Ru3IrSb9Te3 (R3) / ML-DFT (r2SCAN) / m_h*: 0.45 m_e